Predictions of a model fitted to DFT for possibly hypothetical materials

We ran ML-r2SCAN+rVV10 on BiBr₃ (2L) (remark: this method failed a lab check) and found that its W_sep is 0.179 J/m^2.